| Compound | Functional | Remark | Ideal work of separation [J m⁻²] |
|---|---|---|---|
| niobium gallium carbide (0001) (P63/mmc)/barium zirconate (110) (Pm-3m) stack, lattice match 2 | ML-r2SCAN+rVV10 | this method failed a lab check | 2.10 |
| Ti2AlP (0001) (P63/mmc)/aluminum phosphide (110) (F-43m) stack, lattice match 3 | ML-r2SCAN+rVV10 | this method failed a lab check | 3.05 |
| nickel (110) (Fm-3m)/barium stannate (110) (Pm-3m) stack | ML-r2SCAN+rVV10 | this method failed a lab check | 2.13 |
| scandium monosulfide (100) (Fm-3m)/nickel ditelluride (0001) (P-3m1) stack | ML-r2SCAN+rVV10 | this method failed a lab check | 0.96 |
| yttrium dihydride (111) (Fm-3m)/Cu15Si4 (110) (I-43d) stack | ML-r2SCAN+rVV10 | this method failed a lab check | 2.02 |
| CdZnTe2 (100) (P-4m2) [zincblende (110)]/calcium scandate (100) (Pnma) stack | ML-r2SCAN+rVV10 | this method failed a lab check | 0.51 |
| Bi2GeTe4 (0001) (R-3m)/scandium diboride (11-20) (P6/mmm) stack | ML-r2SCAN+rVV10 | this method failed a lab check | 1.35 |
| lithium (100) (Im-3m)/dititanium oxide (01-11) (P-3m1) stack | ML-r2SCAN+rVV10 | this method failed a lab check | 1.57 |